Estimates for ideal, clean interfaces

ML-estimated r2SCAN+rVV10 predicts that a TiAl (001)/MgAl$_{2}$C$_{2}$ (0001) junction (remark: this method failed a lab check: work of separation) has a work of interfacial separation of 2.95 J/m^2.